Formula, Space group, Case, Theory, Lattice thermal conductivity κ_pure of isotopically pure material [W/m·K]
RbBeP, P4/nmm, at a temperature of 300 K, ML-r²SCAN+rVV10, 6.3